Machine-learning estimates, not calculations

ML-estimated HSE06 predicts that the Ge_C substitutional defect paired with the Ga_C substitutional defect at nearest-neighbour distance in 4H-SiC has a binding energy (positive if they attract) (between neutral defects) of 0.12 eV.
ML-predicted HSE06 gives substitutional Li on the Hf sublattice next to N substituting for O in monoclinic HfO2 (remark: shallow levels aren't counted) a transition level above valence band (0/-1) of 2.6 eV.